P6/mmm NbB2(10-11) on I-42d CuGaSe2(110)
functional: ML-r2SCAN+rVV10
remark: this method failed a lab check
work of separation: 1.15 J/m²

Al₆MgLi (331) surface (No. 225)
functional: ML-DFT (r2SCAN)
work function: 3.93 eV

In₃Se (101̄7) surface (No. 166)
functional: ML-r2SCAN+rVV10
work function: 3.97 eV

P4/mbm Mo₃B₂ (100)/P2/c indium tantalate (110) interface
functional: ML-r2SCAN+rVV10 with HSE06 band edges
remark: this method failed a lab check
electron barrier: 1.47 eV

CdBaTe₂ (No. 122), Cd vacancy (V(Cd))
functional: ML-hybrid DFT (HSE06)
remark: further charges may be stable
transition level above valence band (0/-1): 0.48 eV

Ta (P63/mmc), dilute Si solute
functional: ML-DFT (r2SCAN)
heat of solution from its element: -0.95 eV

P3̄m1 SrMg₂Bi₂ (101̄1)/F4̄3m zinc sulfide (110) heterointerface, lattice match 2
functional: ML-r2SCAN+rVV10 with HSE06 band edges
valence offset (film less substrate): 2.46 eV

SnCdCu₂TeSe₃ (No. 8), H interstitial defect (Hᵢ)
functional: ML-hybrid DFT (HSE06)
remark: further charges may be stable
transition level above valence band (+1/0): 0.60 eV

KₓAg₁₋ₓNbO₃ (x = 0.5)/potassium niobate heterojunction, (001) orientation, at the in-plane lattice constant of LaAl₀.₂₅Sc₀.₇₅O₃
functional: an ML model of a dielectric-dependent hybrid + spin-orbit coupling
remark: this method failed a lab check
hole barrier from the first layer into the second: 0.25 eV

Mg₃Ho (No. 194)
functional: ML-DFT (r2SCAN)
bulk modulus: 43.0 GPa

Ge₃ZnO (No. 31)
functional: ML-DFT (r2SCAN)
plasma frequency: 1.65 eV

iron/zirconia gate stack, with 2 O/nm² at the interface
functional: ML-DFT (r2SCAN)
remark: a learned potential made the glass
unrelaxed work of separation: 2.66 J/m²

ScY₅P₆ (No. 12)
functional: ML-r2SCAN+rVV10
bulk modulus: 94 GPa

GaZr₄P (No. 124)
functional: ML-DFT (r2SCAN)
predicted band gap: 0.00 eV

HgRb₂Te₂ (No. 72)
functional: ML-r2SCAN+rVV10
electron effective mass: 0.54 m_e

iron (110) deposited on Mo-terminated rhombohedral MoB2-type molybdenum diboride (0001)
functional: ML-r2SCAN+rVV10
remark: this method failed a lab check
work of separation: 5.13 J/m²